| compound | space group | method | reflectivity (650 nm) [%] |
|---|---|---|---|
| Fe5Ag8Pt5Rh2 | C2, #5 | ML-r²SCAN | 62.8 |